Q: What does an ML model of a dielectric-dependent hybrid+SOC give for a β-Al₀.₂₅In₀.₅Ga₁.₂₅O₃/β-(InₓGa₁₋ₓ)₂O₃ (x = 0.125) heterostructure on a (2̄01) β-Al₀.₇₅Ga₁.₂₅O₃ substrate (remark: this method failed a lab check)?
A: The valence band offset Ev(first layer) − Ev(second layer) is 0.25 eV.